Properties predicted by machine learning (not simulated directly)

Compound; Space group; Functional; TD [K]
VRu6Ni; P4/mmm; ML-DFT-r2SCAN; 501